Estimates from a network trained on simulations (not calculations).

We ran ML-r2SCAN meta-GGA on amorphous Al75Sb19Mg6 oxide (remark: a learned potential made the glass) and found that its per-atom formation energy is -2.8 eV per atom.

We ran ML-r2SCAN meta-GGA on VPb2BrO8 (space group #26) and found that its isotope-pure κph at T = 300 K, averaged over directions (BTE, r2SCAN) is 0.8 W/m-K.